Estimates, from a fitted model

Table. ML-estimated highest optical mode frequency [cm⁻¹].
Cs$_{2}$AlAgBr$_{6}$ 329
DySnBi 147
BaHoO$_{3}$ 576
TaAsO 547
Ge$_{2}$Br$_{2}$O$_{3}$ 982
Na4MnGe2 283
TiFeBi0.76Sm0.24PbO6 716